In place of calculations or measurements, all entries below give a machine-learned model's estimate of what the named method would yield. Some random noise has been added.

If ML-HSE06 is used for a monovacancy with one Zn substituted in its first shell in germanium after capturing N at an interstitial site (remark: all defects neutral), the resulting interstitial trapping energy is about 4.2 eV.
Density functional theory with ML-HSE06 puts the interstitial detachment energy (cost of moving the added interstitial far from the cluster, all species neutral) for Si containing the C_i defect attached to a monovacancy with four Bi substituted in its first shell at 0.36 eV.
ML-r2SCAN predicts the impurity-modified work of separation for Os(0001) bonded to δ-MoN-type MoN(0001) with S at 2/3 monolayer coverage in between (remark: not checked against measurements) to be 0.68 J/m².
Here the segregation energy (final minus initial energy as the dopant leaves the semiconductor interior for the best interface site) for the P_Ge substitutional defect at the Ge(111) face beneath a layer of Pt3Si (remark: an idealized interface) is given by ML-r2SCAN as -0.9 eV.
If ML-r2SCAN is used for Al(001) on C49-type HfSi2(111) with Ti at 0.20 monolayer coverage between them (remark: not checked against measurements), the resulting relaxed work of separation is about 2.20 J/m2.
Note on NbSi2 on SiGe(110) with the W interstitial at the interface (remark: an idealized interface): solute segregation energy (energy with the dopant at its preferred interface site less that with it in the semiconductor) with ML-r2SCAN is about -3.04 eV.
With ML-HSE06, the pairing energy (isolated neutral defects minus neutral pair, positive if bound) for one Au atom in an interstitial position paired with Hf substituting for Si at nearest-neighbour distance in silicon is about 2.7 eV.
